Machine-learning estimates, not calculations

{"compound": "monoclinic ZrO2", "space_group": "P21/c", "system": "Ba at a Zr site next to C substituting for O", "method": "surrogate HSE06", "remark": "shallow levels aren't counted", "ε(-2/-4) referenced to the valence band edge [eV]": 4.21}
{"compound": "wurtzite AlN", "system": "Na on Al's site next to interstitial Ni", "method": "ML-estimated HSE06", "remark": "shallow levels aren't counted", "position of the +1/0 level above the VBM [eV]": 0.92}
{"compound": "alpha-quartz GeO2", "space_group": "P3121", "system": "sulfur on the oxygen site paired with silicon replacing a germanium atom", "method": "estimated HSE06", "remark": "shallow levels aren't counted", "transition level above valence band (+3/+2) [eV]": 0.1}
{"compound": "beta-Ga2O3", "system": "P on the O site next to interstitial O", "method": "surrogate HSE06", "remark": "shallow levels aren't counted", "location of ε(+1/-1) above the valence band edge [eV]": 3.21}
{"compound": "4H-SiC", "system": "Pd on the C site next to a vacant C site", "method": "ML-predicted HSE06", "remark": "shallow levels aren't counted", "thermodynamic +3/+2 level above the valence band [eV]": 0.15}
{"compound": "α-quartz SiO2", "system": "Ba_Si substitution next to an oxygen vacancy", "method": "estimated HSE06", "remark": "shallow levels aren't counted", "transition level above valence band (+1/0) [eV]": 2.38}
{"compound": "wurtzite ZnO", "system": "interstitial Li next to interstitial Zn", "method": "ML-HSE06", "remark": "shallow levels aren't counted", "(+3/+1) level measured from the valence band maximum [eV]": 2.28}
{"compound": "monoclinic HfO2", "space_group": "P21/c", "system": "Mn_Hf-Na_i complex", "method": "ML-predicted HSE06", "remark": "shallow levels aren't counted", "+3/+2 thermodynamic level (from VBM) [eV]": 0.3}
{"compound": "wurtzite GaN", "system": "nearest-neighbour pair of the V_Ga defect and one N atom in place of a host Ga atom", "method": "ML-estimated HSE06", "remark": "shallow levels aren't counted", "position of the +2/+1 level above the VBM [eV]": 0.45}
{"compound": "bixbyite Y2O3", "system": "N_O substitutional defect immediately neighbouring a single Be atom replacing Y", "method": "ML-predicted HSE06", "remark": "shallow levels aren't counted", "transition level above valence band (+4/+3) [eV]": 0.58}
{"compound": "hafnon, HfSiO4", "system": "Sn_Si substitution beside an As_O substitution", "method": "ML-estimated HSE06", "remark": "shallow levels aren't counted", "E(0/-1) − E_VBM [eV]": 3.09}
{"compound": "InGaZnO4", "space_group": "P2/m", "system": "S substituting for O immediately neighbouring a single Te atom replacing O, an ordered alloy", "method": "ML-predicted HSE06", "remark": "shallow levels aren't counted", "transition level above valence band (+4/+2) [eV]": 0.69}
{"compound": "silicon", "system": "Fe interstitial and substitutional Pd on the Si site on neighbouring sites", "method": "ML-estimated HSE06", "remark": "shallow levels aren't counted", "location of ε(0/-1) above the valence band edge [eV]": 0.95}
{"compound": "α-BeO", "system": "complex of one H atom in an interstitial position and Mo substituting for Be at nearest-neighbour separation", "method": "ML-HSE06", "remark": "shallow levels aren't counted", "thermodynamic charge transition level (+3/+1) from the valence band [eV]": 2.9}
{"compound": "HfZrO4", "space_group": "Pc", "system": "missing hafnium atom beside lanthanum replacing a zirconium atom, an ordered alloy", "method": "ML-estimated HSE06", "remark": "shallow levels aren't counted", "transition level above valence band (-1/-2) [eV]": 1.89}
{"compound": "fluorite CaF2", "system": "Al_Ca-Be_Ca complex", "method": "ML-estimated HSE06", "remark": "shallow levels aren't counted", "+1/-1 charge-state transition energy above the VBM [eV]": 8.03}